ML-HSE06 gives LaZr$_{3}$N$_{4}$ (space group #194) a predicted bandgap of 0.00 eV.
ML-GW (G0W0@r²SCAN) gives Ba2Si2As3P (space group C2) a predicted bandgap of 1.59 eV.